Estimates for ideal, clean interfaces

## SnTe(110) covered by CuInTe₂(110)
ML-r2SCAN+rVV10 results
work of separation: 0.6 J/m²

## BaSrTi₂O₆(100) [perovskite (110)] covered by SrTl(110)
ML-r2SCAN+rVV10 results
remark: this method failed a lab check: work of separation
work of separation: 1.5 J/m²

## AlN(0001)A covered by CuTe(001)
ML-r2SCAN+rVV10 results
remark: this method failed a lab check: work of separation
work of separation: 0.3 J/m²

## Ce(001) on a LiGaO₂(010) (β-NaFeO2 structure) substrate
ML-r2SCAN+rVV10 results
remark: this method failed a lab check: a work of adhesion's change between two substrates
work of separation: 2.4 J/m²

## Hf(0001) covered by In(101)
ML-r2SCAN+rVV10 results
work of separation: 2.8 J/m²

## NbSe₂(0001) covered by AlTi₄N₃(0001)
ML-r2SCAN+rVV10 results
work of separation: 3.1 J/m²

## Sr(101̄1) covered by ZrN(100)
ML-r2SCAN+rVV10 results
work of separation: 1 J/m²

## Pnma Nb2C(201) on Fd-3m LiGa(100)
ML-r2SCAN+rVV10 results
work of separation: 3 J/m²

## Pb₂ZrTiO₆(110) [perovskite (100)] covered by PdCoO₂(0001)
ML-r2SCAN+rVV10 results
remark: this method failed a lab check: work of separation
work of separation: 2.2 J/m²

## cubic ZrO₂(110) covered by rhombohedral InSe(0001)
ML-r2SCAN+rVV10 results
work of separation: 0.5 J/m²

## Pnma ZrPtGe(001) on I4/mmm Pt2Si(112)
ML-r2SCAN+rVV10 results
work of separation: 3 J/m²

## Cd(101̄0) covered by TiC(100)
ML-r2SCAN+rVV10 results
work of separation: 1.5 J/m²

## Pd(111) on a TiSi(001) (FeB structure) substrate
ML-r2SCAN+rVV10 results
remark: this method has passed no lab check, and failed one on pairs that react
work of separation: 4.2 J/m²

## TiS₂(0001) covered by NiS(112̄0)
ML-r2SCAN+rVV10 results
remark: this method failed a lab check: work of separation
work of separation: 0.4 J/m²

## BaWO₄(101) covered by Ni₂B(110)
ML-r2SCAN+rVV10 results
remark: this method failed a lab check: work of separation
work of separation: 0.9 J/m²

## As₂SO₆(001) covered by Ni₃N(101̄1)
ML-r2SCAN+rVV10 results
remark: this method failed a lab check: work of separation
work of separation: 1.3 J/m²

## Ag(100) covered by PdSi(111)
ML-r2SCAN+rVV10 results
work of separation: 2 J/m²

## P4/mmm FeNi(101) on Fddd RuAl2(111)
ML-r2SCAN+rVV10 results
remark: this method failed a lab check: work of separation
work of separation: 3.1 J/m²

## AuSn₄(001) covered by TiAl(001)
ML-r2SCAN+rVV10 results
work of separation: 3.2 J/m²

## CaF₂(110) covered by KBr(100)
ML-r2SCAN+rVV10 results
work of separation: 0.3 J/m²

## Ti₂AlN(101̄0) covered by Tc(101̄0)
ML-r2SCAN+rVV10 results
work of separation: 2.9 J/m²

## ScPtSb(100) covered by MgSb₂O₆(001)
ML-r2SCAN+rVV10 results
work of separation: 3.4 J/m²

## Sr₃SiO(010) covered by MgAu(100)
ML-r2SCAN+rVV10 results
remark: this method failed a lab check: work of separation
work of separation: 1.2 J/m²

## CdF₂(111) covered by CuS(0001)
ML-r2SCAN+rVV10 results
remark: this method failed a lab check: work of separation
work of separation: 0.8 J/m²